Estimated by a model fitted to DFT

P4/nmm LaSF(001) on Pnma SrZrO3(010)
functional: estimated r2SCAN+rVV10
work of separation: 1.2 J/m²